Surrogate-model predictions

wurtzite GaN, Re atom occupying a Ga site paired with Sc replacing a Ga atom by estimated HSE06 -> charge-neutral pair binding energy 0.23 eV
romarchite (SnO), beryllium at a tin site paired with sodium in place of one tin atom by estimated HSE06 -> binding energy evaluated at mid-gap 0.36 eV
CuAu-I ordered InGaAs2, Li at a site normally held by In directly beside a vacancy left by a missing In atom, an ordered alloy by ML-HSE06 -> binding energy associated with Li_In(-1) + v_In(-1) → Li_In–v_In(-2) 0.34 eV
monoclinic HfO2 in P21/c, P-on-Hf substitution as a nearest neighbour of a vacant Hf site by ML-HSE06 -> charge-conserving binding energy for P_Hf(+1) + v_Hf(-1) → P_Hf–v_Hf(0) 1.21 eV
2H-WSe2 in P63/mmc, complex of Sn on the W sublattice and substitutional Ba on the W site at nearest-neighbour separation by estimated HSE06 -> binding energy with the Fermi level at the conduction band's bottom -0.91 eV
4H-SiC, one Sc atom in place of a host Si atom as a nearest neighbour of a single K interstitial by ML-HSE06 -> binding energy (positive if they attract) (Fermi level at mid-gap) 0.81 eV
α-Al2O3, aluminum on the oxygen site next to substitutional tantalum on the aluminum sublattice by surrogate HSE06 -> energy lowering upon pairing, Al_O(0) + Ta_Al(+2) → Al_O–Ta_Al(+2) 1.64 eV
β-Si3N4 in P63/m, substitutional B on the Si site with the Ga_Si substitutional defect as its nearest neighbour by ML-predicted HSE06 -> association energy for B_Si(0) + Ga_Si(-1) → B_Si–Ga_Si(-1) 0.31 eV
monoclinic ZrO2, single Lu atom replacing Zr adjacent to a single Ta atom replacing Zr by ML-HSE06 -> Fermi-level-dependent binding energy at the host's own trapped hole's level -0.03 eV
InGaZnO4 in P2/m, Ta substituting for Zn next to a W_In substitution, an ordered alloy by surrogate HSE06 -> energy gain upon Ta_Zn(+2) + W_In(+1) → Ta_Zn–W_In(+3) -0.39 eV
rhombohedral LaAlO3 in R-3c, O at a La site paired with Sc substituting for La by ML-HSE06 -> binding energy of the 0 complex 0.41 eV
β-Ga2O3, substitutional W on the Ga site adjacent to substitutional Mg on the Ga site by ML-HSE06 -> binding energy (positive if they attract) (Mg_Ga(-1) + W_Ga(+3) → Mg_Ga–W_Ga(+2)) 1.27 eV